These calculated values have been blurred a little, so none is exact

[approximate hybrid DFT (HSE06)] 4H-SiC (P63mc), Al on Si's site next to P on C's site: binding energy (positive if they attract) (between neutral defects) = 3.5 eV